Machine-learning estimates (not first-principles results)

hexagonal MoSe2 (0001)/4H SiC (11-20) stack by ML-r²SCAN+rVV10 (remark: this method failed a lab check) -> work of separation 0.44 J m⁻²
AgCuSc2 [P4/mmm, tetragonal], (112) surface by ML-r²SCAN -> workfunction 3.40 eV